{"formula": "In1 La1 Ni1", "sg": "P-62m", "xc": "ML-DFT (r2SCAN)", "estimated band gap [eV]": 0.00}